Q: What does ML-r2SCAN+rVV10 give for an Ag(100)/InTaO4(010) stack (remark: this method failed a lab check)?
A: The work of separation is 1.05 J/m2.

Task: estimate the ML-r2SCAN+rVV10 result for a Ba2ZrO4(001)/ScNbO4(110) stack (remark: this method failed a lab check).
Answer: work of separation 1.21 J/m2